# ML estimates (not calculations)

We ran ML-r²SCAN on Sc$_8$C$_3$OSe$_4$ (R$\bar{3}$m, rhombohedral) and found that its volume-normalised absorption cross-section of a small spherical particle in water over 400–700 nm is 11.0 μm²/μm³.